Calculated results with some random noise added

With approximate HSE06, we obtain for hafnium-site tin adjacent to oxygen-site sulfur in m-hafnium oxide (remark: the host may rearrange around S_O–Sn_Hf(+6); S_O–Sn_Hf(+6) may not be converged; a level of S_O–Sn_Hf may be missing) an E(+6/+4) - E_VBM of 1.51 eV.
Calculations on Pᵢ migration in 4H-silicon carbide (q = +3) with approximate r2SCAN yield a barrier to migration along the (0 0 1) plane of 1.34 eV.